Estimates, from a fitted model

# ML-estimated energy gap [electron volts]
AuCl2.97Br0.03 | 1.9
Y2Tl8Si6Sn3Se22 | 1.5
RbGe9(Cd2Se9)2 | 1.9
KH6BrO5 | 5.1
Tm0.97Ho0.03N (Fm-3m, cubic) | 1.9
Li2In2TcCl8O26 | 3.6
PGa(CuTe2)2 | 0.9
Sn4SbSe8 | 1.0
Zn0.82Hg0.18Te | 1.4
Zn0.13Mg0.87Te (F-43m, cubic) | 3.2
CsHo7Se11 | 1.7
Tl4As3BiSe7 | 0.76
Cs2Se | 3.3
Cs2InS3 | 3.1
Zn1.6Cd2.4TeSe2S | 1.9
SrY2Ti3O10 | 3.3
NiBiSeO | 0.48
SrGaBO3F2 | 6.1
Na2EuGeS4 | 2.6
BaHfGa2Se6 | 2.0
Al0.45Cd0.55Sb0.67Te0.33 | 1.5
Li5Al0.6Ga0.4Se4 | 3.4
Ti0.98Er0.02O2 | 3.2
ZnGeS4Ag2 (Pc, monoclinic) | 2.6